Hf1 O12 Pb2 Sr4 Ti1 (space group P-1), La-for-Sr substitution by an ML model of the study of a defect (r2SCAN, against HSE06's band edges, with one trapped carrier's self-interaction removed) (remark: further charges may be stable) -> defect formation energy at mid-gap under the most favorable growth conditions -0.60 eV
Ag1 Cd1 Cu1 S4 Si1 (space group I-4), La-for-Cd substitution, in the growth that favours it most by ML-r2SCAN with HSE06 band edges (remark: further charges may be stable) -> formation energy with the Fermi level at midgap 1.31 eV
Ag2 Al2 O3 Se1 (space group C2), vacant O site, in the growth that favours it most by ML-r2SCAN with HSE06 band edges (remark: further charges may be stable) -> formation energy with the Fermi level at midgap 2.60 eV
Hf1 Li2 O7 Si2 (space group P-1), Hf-on-Si antisite, in the growth that favours it most by ML-r2SCAN with HSE06 band edges (remark: further charges may be stable) -> formation energy with the Fermi level at midgap 1.63 eV
LiAuF4 (space group C2/c), As on F's site, in the growth that favours it most by ML-r2SCAN with HSE06 band edges (remark: further charges may be stable) -> formation energy with the Fermi level at midgap 5.91 eV
velikite (Cu<sub>2</sub>HgSnS<sub>4</sub>), interstitial Mg by an ML model of the study of a defect (r2SCAN, against HSE06's band edges) (remark: further charges may be stable) -> defect formation energy at mid-gap under the most favorable growth conditions 2.00 eV
As4 Cs4 Si1 Ti1 (space group I222), C-for-As substitution, in the growth that favours it most by ML-r2SCAN with HSE06 band edges (remark: further charges may be stable) -> formation energy with the Fermi level at midgap 2.55 eV
La6ZnO7(PO4)2 (space group C2), interstitial La, in the growth that favours it most by ML-r2SCAN with HSE06 band edges (remark: further charges may be stable) -> formation energy with the Fermi level at midgap 3.41 eV
Al4 O7 Sn1 (space group Pmn2<sub>1</sub>), vacant O site, in the growth that favours it most by ML-r2SCAN with HSE06 band edges (remark: further charges may be stable) -> formation energy with the Fermi level at midgap 2.39 eV
Ba1 In2 Te4 (space group Fddd), Pd-for-Ba substitution, in the growth that favours it most by ML-r2SCAN+rVV10 with HSE06 band edges (remark: further charges may be stable) -> formation energy with the Fermi level at midgap 1.49 eV
As1 In3 S6 (space group P-1), Te-for-S substitution, in the growth that favours it most by ML-r2SCAN+rVV10 with HSE06 band edges (remark: further charges may be stable) -> formation energy with the Fermi level at midgap 0.33 eV
Ba1 O3 Sr2 (space group Immm), F-for-O substitution, in the growth that favours it most by ML-r2SCAN with HSE06 band edges (remark: further charges may be stable) -> formation energy with the Fermi level at midgap -0.96 eV
In2 O5 Sr2 (space group C2/m), Co-for-In substitution, in the growth that favours it most by ML-r2SCAN with HSE06 band edges (remark: further charges may be stable) -> formation energy with the Fermi level at midgap 0.60 eV
ordered Ga<sub>0.25</sub>Al<sub>0.75</sub>N (space group Cm), interstitial H, in the growth that favours it most by ML-r2SCAN with HSE06 band edges (remark: further charges may be stable) -> formation energy with the Fermi level at midgap 2.32 eV
β-BeO, Mg-for-Be substitution, in the growth that favours it most by ML-r2SCAN with HSE06 band edges (remark: further charges may be stable) -> formation energy with the Fermi level at midgap 1.48 eV
Cl1 Hg2 P3 (space group C2/c), O-for-Cl substitution, in the growth that favours it most by ML-r2SCAN with HSE06 band edges (remark: further charges may be stable) -> formation energy with the Fermi level at midgap 1.12 eV
Mg2 P4 Si1 Sn1 (space group I-4), Cr-for-Sn substitution, in the growth that favours it most by ML-r2SCAN with HSE06 band edges (remark: further charges may be stable) -> formation energy with the Fermi level at midgap 1.69 eV
ordered Ga<sub>0.5</sub>Al<sub>0.5</sub>N (space group P3m1), Mg-for-Al substitution, in the growth that favours it most by ML-r2SCAN with HSE06 band edges (remark: further charges may be stable) -> formation energy with the Fermi level at midgap 0.58 eV
ScInF4 (space group C2/c), interstitial H, in the growth that favours it most by ML-r2SCAN with HSE06 band edges (remark: further charges may be stable) -> formation energy with the Fermi level at midgap 1.73 eV
S3 Sr2 Zn1 (space group Pnma), Li-for-Sr substitution, in the growth that favours it most by ML-r2SCAN with HSE06 band edges (remark: further charges may be stable) -> formation energy with the Fermi level at midgap 0.08 eV
Cu1 K2 S2 Se2 V1 (space group P-1), Te-for-S substitution, in the growth that favours it most by ML-r2SCAN with HSE06 band edges (remark: further charges may be stable) -> formation energy with the Fermi level at midgap 0.34 eV
Ge1 S1 (space group P-42<sub>1</sub>m), vacant Ge site, in the growth that favours it most by ML-r2SCAN+rVV10 with HSE06 band edges (remark: further charges may be stable) -> formation energy with the Fermi level at midgap 0.26 eV
Ca3 Hf1 O9 Sn2 (space group P2<sub>1</sub>/c), Ca-on-Hf antisite, in the growth that favours it most by ML-r2SCAN with HSE06 band edges (remark: further charges may be stable) -> formation energy with the Fermi level at midgap 1.38 eV
As1 Ba1 F7 (space group P-1), Nd-for-Ba substitution, in the growth that favours it most by ML-r2SCAN with HSE06 band edges (remark: further charges may be stable) -> formation energy with the Fermi level at midgap 0.63 eV